formula & symmetry & method & result \\
\hline
ScHfC2N5 & #12 & ML-r2SCAN+rVV10 & hole effective mass 1.26 mₑ \\
Ga5In3Te14 & #4 & ML-r2SCAN+rVV10 & enthalpy of formation -0.36 eV atom⁻¹ \\